Estimated by a model fitted to DFT

ML-predicted HSE06 predicts that In on Ga's site next to K on Ga's site in zinc-blende GaAs (F-43m) has an E_bind for In_Ga[0] + K_Ga[−2] ⇌ (In_Ga–K_Ga)[−2] (positive means attraction) of -0.06 eV.
estimated HSE06 gives a lithium–arsenic defect pair (Li_Ce–As_O) in ceria (CeO2) (Fm-3m) an E_bind for neutral defects (positive means attraction) of 5.11 eV.
surrogate HSE06 predicts that P on Hf's site next to Y on Hf's site in HfO2 (Pca21) has an E_bind for P_Hf[+1] + Y_Hf[−1] ⇌ (P_Hf–Y_Hf)[0] (positive means attraction) of 0.49 eV.
surrogate HSE06 predicts that an iron–vacancy defect pair (Fe_i–V_Hf) in ordered Hf0.5Zr0.5O2 (Pc) (ordered alloy structure) has an E_bind for V_Hf[−4] + Fe_i[+1] ⇌ (V_Hf–Fe_i)[−3] (positive means attraction) of 2.5 eV.
surrogate HSE06 predicts that a fluorine–fluorine defect pair (F_i–F_C) in 3C-SiC (F-43m) has an E_bind for neutral defects (positive means attraction) of 4.63 eV.
ML-predicted HSE06 predicts that a fluorine–carbon defect pair (F_i–C_O) in hexagonal La2O3 (P-3m1) has an E_bind for C_O[+4] + F_i[−1] ⇌ (C_O–F_i)[+3] (positive means attraction) of 1.69 eV.
ML-predicted HSE06 predicts that a carbon–tantalum defect pair (C_i–Ta_Ca) in fluorite CaF2 has an E_bind for Ta_Ca[+2] + C_i[+1] ⇌ (Ta_Ca–C_i)[+3] (positive means attraction) of 0.6 eV.
surrogate HSE06 predicts that vanadium at an interstitial site next to a beryllium-on-yttrium substitution in C-type Y2O3 has an E_bind for neutral defects (positive means attraction) of 4.76 eV.
ML-estimated HSE06 gives a nitrogen–beryllium defect pair (N_i–Be_Ga) in β-Ga2O3 (C2/m) an E_bind for Be_Ga[−1] + N_i[+2] ⇌ (Be_Ga–N_i)[+1] (positive means attraction) of 1.91 eV.
ML-HSE06 gives a molybdenum–hafnium defect pair (Mo_La–Hf_Al) in rhombohedral perovskite LaAlO3 an E_bind for neutral defects (positive means attraction) of 1.23 eV.
ML-HSE06 predicts that a lithium–arsenic defect pair (Li_Al–As_N) in wurtzite AlN (P63mc) has an E_bind for As_N[+3] + Li_Al[+1] ⇌ (As_N–Li_Al)[+4] (positive means attraction) of 5.48 eV.
ML-predicted HSE06 gives a sulfur–lithium defect pair (S_O–Li_Al) in alpha-Al2O3 (R-3c) an E_bind for EF at midgap (positive means attraction) of 0.38 eV.
ML-estimated HSE06 predicts that a carbon–phosphorus defect pair (C_i–P_Ge) in diamond-cubic Ge has an E_bind for P_Ge[+1] + C_i[0] ⇌ (P_Ge–C_i)[+1] (positive means attraction) of 0.57 eV.
ML-estimated HSE06 predicts that a chlorine–iron defect pair (Cl_i–Fe_Ga) in wurtzite GaN has an E_bind for Fe_Ga[0] + Cl_i[0] ⇌ (Fe_Ga–Cl_i)[0] (positive means attraction) of 1.02 eV.
surrogate HSE06 predicts that a scandium–phosphorus defect pair (Sc_Si–P_Si) in α-quartz SiO2 has an E_bind for P_Si[−1] + Sc_Si[−1] ⇌ (P_Si–Sc_Si)[−2] (positive means attraction) of 0.17 eV.
surrogate HSE06 gives Se on O's site next to interstitial H in ZrSiO4 (I41/amd) an E_bind for neutral defects (positive means attraction) of 0.29 eV.
ML-predicted HSE06 predicts that a nickel–aluminum defect pair (Ni_i–Al_Si) in hafnon (HfSiO4) has an E_bind for Al_Si[−1] + Ni_i[−2] ⇌ (Al_Si–Ni_i)[−3] (positive means attraction) of -0.59 eV.
ML-HSE06 gives a tellurium–carbon defect pair (Te_N–C_N) in Si2N2O (Cmc21) an E_bind for C_N[0] + Te_N[+2] ⇌ (C_N–Te_N)[+2] (positive means attraction) of 0.91 eV.
surrogate HSE06 gives Mn on Mo's site next to Na on Mo's site in 2H-MoS2 (P63/mmc) an E_bind for neutral defects (positive means attraction) of 1.3 eV.
estimated HSE06 gives Li on Ti's site next to interstitial Be in anatase TiO2 (I41/amd) an E_bind for EF at midgap (positive means attraction) of 1.12 eV.
ML-HSE06 predicts that Be on C's site next to interstitial Mn in C (Fd-3m) has an E_bind for Be_C[−1] + Mn_i[+2] ⇌ (Be_C–Mn_i)[+1] (positive means attraction) of 5.35 eV.
ML-estimated HSE06 gives a scandium–iron defect pair (Sc_Zn–Fe_Zn) in cubic ZnS an E_bind for EF at midgap (positive means attraction) of 0.18 eV.
ML-predicted HSE06 predicts that an oxygen–fluorine defect pair (O_i–F_i) in c-BN has an E_bind for F_i[−1] + O_i[−2] ⇌ (F_i–O_i)[−3] (positive means attraction) of -0.19 eV.
ML-estimated HSE06 predicts that a tin–phosphorus defect pair (Sn_Zn–P_Zn) in wurtzite ZnO has an E_bind for P_Zn[+1] + Sn_Zn[+2] ⇌ (P_Zn–Sn_Zn)[+3] (positive means attraction) of -0.42 eV.
ML-estimated HSE06 gives a palladium–aluminum defect pair (Pd_Si–Al_Si) in diamond cubic Si an E_bind for Al_Si[−1] + Pd_Si[0] ⇌ (Al_Si–Pd_Si)[−1] (positive means attraction) of 0.58 eV.
ML-estimated HSE06 gives S on P's site next to Se on P's site in zinc-blende GaP (F-43m) an E_bind for neutral defects (positive means attraction) of -0.23 eV.
ML-HSE06 predicts that Cu on Zr's site next to N on O's site in monoclinic ZrO2 (P21/c) has an E_bind for Fermi level at the host's own trapped hole's level (positive means attraction) of 2.24 eV.
ML-predicted HSE06 predicts that a calcium–silver defect pair (Ca_Zn–Ag_Ga) in InGaZnO4 (P2/m) (ordered alloy structure) has an E_bind for Ag_Ga[−2] + Ca_Zn[0] ⇌ (Ag_Ga–Ca_Zn)[−2] (positive means attraction) of 0.07 eV.
surrogate HSE06 predicts that a chlorine–carbon defect pair (Cl_O–C_Ge) in argutite (GeO2) has an E_bind for EF at the VBM (positive means attraction) of 0.91 eV.
ML-estimated HSE06 gives a cobalt–hafnium defect pair (Co_i–Hf_In) in zinc-blende InP an E_bind for neutral defects (positive means attraction) of -0.28 eV.
ML-predicted HSE06 gives a potassium–boron defect pair (K_i–B_Sn) in rutile SnO2 (P42/mnm) an E_bind for B_Sn[0] + K_i[+1] ⇌ (B_Sn–K_i)[+1] (positive means attraction) of 0.79 eV.